However they are worded, all statements below give machine-learned estimates of the named method's results, not calculations or measurements. Some random noise has been added.

Here the interstitial trapping energy for the defect in diamond cubic elemental silicon made by adding the Cl_i defect to a monovacancy with one Se substituted in its first shell (remark: all defects neutral) is given by ML-estimated HSE06 as 3.6 eV.
Note on the Sn_Si substitutional defect at the junction of TiAl and Si(001) (remark: an idealized interface): minimum segregation energy (interface minus semiconductor interior, at the most favourable site) with ML-estimated r2SCAN is about -0.11 eV.
For the TiN(001)/TiSi<sub>2</sub>(001) (C49 structure) stack with 10.5 atoms of C per square nanometre between the layers (remark: this method has passed no lab check, and failed one on pairs that react), the work of separation after relaxation at the ML-estimated r²SCAN+rVV10 level of theory is about 0.5 J m⁻².
If ML-estimated HSE06 is used for the defect in diamond-cubic Ge (Fd-3m) made by adding the Mo interstitial to the vacancy-dopant cluster InV (remark: all defects neutral), the resulting binding energy of the added interstitial is about 2.5 eV.
Turning to an overlayer of Pb(001) on Al-terminated Ti<sub>2</sub>AlN(0001) (211 MAX structure) with Mg at a dose of 4.8e14 cm^-2 at the buried interface (remark: this method has passed no lab check, and failed one on pairs that react), the ML-estimated r²SCAN+rVV10 relaxed adhesion energy (work per area to split the interface, minimized over which surface keeps the impurity) amounts to 1.2 J m⁻².
For the relaxed work of separation (impurity left on the energetically preferred surface) for Sn(100) on SiO<sub>2</sub>(111) (α-cristobalite structure) with 13.3 atoms/nm² of O where the two meet (remark: not checked against measurements), the ML-estimated r2SCAN value is 0.1 J m⁻².
In the case of the K(110)/TiC(110) (rock salt structure) interface after the addition of 5.0e14 H atoms per square centimetre (remark: this method has passed no lab check, and failed one on pairs that react), the relaxed interfacial work of separation from ML-estimated r²SCAN+rVV10 is 1.3 J m⁻².
The ML-estimated HSE06 number for the binding energy (positive if they attract) (between neutral defects) of a bismuth dopant on an aluminum site neighboring a bismuth dopant on an aluminum site in wurtzite aluminum nitride is -0.15 eV.
